ML-r2SCAN+D3 gives glassy Ge43Si5As19Se33 (remark: a learned potential made the glass) a per-atom formation energy of -0.04 eV atom⁻¹. ML-DFT-r2SCAN gives F19Fe4OSn3 in No. 2 a heat of formation of -2.58 eV atom⁻¹. ML-r2SCAN+rVV10 gives GaGeTe3 in No. 162 (remark: without LO-TO splitting) a highest optical phonon frequency at Γ of 286 cm⁻¹. ML-DFT-HSE06 gives amorphous Y84Sr12Si4 oxide (remark: a learned potential made the glass) an estimated band gap Eg including band-tail states of 4.71 eV. ML-DFT-r2SCAN predicts that magnesium selenide in No. 166 has a mean κ_lat at room temperature with no phonon–isotope scattering (r2SCAN phonon BTE) of 4.0 W/(m·K). ML-DFT-r2SCAN predicts that a neutral Ga vacancy defect in Al6GaZn8 in No. 147 (Ga-rich limit) has an E_form of 0.30 eV. ML-DFT-r2SCAN predicts that one copper and one gallium atom with their lattice sites swapped in CuGa in No. 221 (charge: 0) has a ΔE for site exchange of a nearby atom pair of 0.43 eV. ML-DFT-r2SCAN gives a single phosphorus impurity atom in silver in No. 194 a solution energy E_sol (elemental solute reference) of 0.68 eV. ML-DD-RSH-CAM gives Sn-site Al in kesterite AgCuSe4SnZn (remark: further charges may be stable) a trap level Et − Ev (0/−) of 0.14 eV. ML-DFT-r2SCAN predicts that the (110) surface of In5Pb in Cmmm has a WF of 3.98 eV. ML-DFT-r2SCAN predicts that C6Hf5Nb in No. 151 has an elastic shear modulus of 209 GPa. ML-r2SCAN+rVV10 with HSE06 band edges predicts that F-43m GaAs(110) with a Fm-3m Au(100) overlayer (remark: this method failed a lab check) has an n-type Schottky barrier of 0.81 eV. ML-DFT-r2SCAN predicts that the (001) face of Mn3P2Sr in No. 10 has a hydrogen adsorption energy calculated with the r²SCAN functional of -0.50 eV. ML-DFT-HSE06 gives Br4K2V in No. 123 an estimated bandgap of 3.97 eV. ML-DFT-r2SCAN gives the (11-4) face of CaFe6Ge4 in No. 1 a surface energy γ of 1.30 J/m². ML-DFT-r2SCAN gives Au3Hf on amorphous HfO2 with 4.5 O/nm² between them (remark: a learned potential made the glass) a rigid work of separation of 4.23 J/m². ML-HSE06 + spin-orbit coupling gives the junction between Si1−xGex (x = 0.375) and GaAs on a (110) Ge substrate (remark: this method failed a lab check) a valence band offset (Si0.625Ge0.375 relative to GaAs) of 0.18 eV. ML-r2SCAN+rVV10 with HSE06 band edges gives the F-43m BP(100)/Amm2 BaTiO3(100) heterojunction a valence band offset (BP relative to BaTiO3) of 2.81 eV. ML-DFT-r2SCAN predicts that germanium phosphide in No. 1 (remark: without LO-TO splitting) has a highest optical phonon frequency at Γ of 394 cm⁻¹. an ML model of a dielectric-dependent hybrid + spin-orbit coupling gives the junction between BaxSr1−xHfO3 (x = 0.5) and KNbO3 on a (001) La0.5Bi0.5AlO3 substrate (remark: this method failed a lab check) a valence band offset (Ba0.5Sr0.5HfO3 relative to KNbO3) of -0.09 eV. ML-DFT-r2SCAN predicts that ErGa2/SiGe(110) has an interfacial energy of 0.58 J/m². ML-DFT-HSE06 gives ZrPt8Be4 in I4/mmm an estimated bandgap of 0.00 eV. ML-r2SCAN+rVV10 with HSE06 band edges predicts that the F-43m ZnTe(110)/P42/nmc ZrO2(101) heterojunction has a valence band offset (ZnTe relative to ZrO2) of 3.27 eV. ML-DFT-r2SCAN gives potassium metaborate in No. 166 (remark: without LO-TO splitting) a highest optical phonon frequency at Γ of 1507 cm⁻¹.